## BaScRh$_2$Sb$_2$ (P-3m1, trigonal)
ML-r2SCAN+rVV10 results
shear modulus μ: 36 GPa

## Cs$_3$TiTe$_3$ (C2/m, monoclinic), F substitutional on Ti (F$_{\mathrm{Ti}}$)
ML-r2SCAN+rVV10 with HSE06 band edges results
remark: further charges may be stable
(0/+) CTL above the VBM: 0.5 eV